| formula | symmetry | functional | interband ε2 (5 eV) |
|---|---|---|---|
| ScZrSi2 | P4/mmm | ML-r²SCAN | 10.6 |
| YZr2Zn4Ga2Ge6 | P-4 | ML-r²SCAN | 9.9 |